| formula | space group | system | functional | remark | result |
|---|---|---|---|---|---|
| MgZrPt2Zn2 | P-3m1 | (10-10) surface | ML-RPBE | - | E<sub>ads</sub> of CO (RPBE) -1.17 eV |
| CaSc3Pd8 | R3m | - | ML-DFT-r2SCAN | - | ω<sub>p</sub> 3.38 eV |
| Mg<sub>2</sub>TiSe<sub>4</sub> | Cmmm | - | ML-DFT-r2SCAN | - | G 33.3 GPa |
| tetragonal UFe2Ge2 | I4/mmm, #139 | - | ML-DFT-r2SCAN | - | ω<sub>p</sub> 3.22 eV |
| LiMgCdGaO<sub>4</sub> | P2/m | - | ML-DFT-r2SCAN | - | effective mass of holes 1.96 mₑ |
| AlHf<sub>3</sub>N<sub>5</sub> | P-3m1 | - | ML-DFT-r2SCAN | - | effective mass of holes 0.84 mₑ |
| largely disordered AuMo gate on a-HfSiO<sub>4</sub> | - | - | ML-DFT-r2SCAN | a learned potential made the glass | work per unit area to separate the interface without relaxation 1.10 J/m2 |
| AgGeAsSe3 | Cc | (010) surface | ML-DFT-r2SCAN | - | ionisation energy 5.36 eV |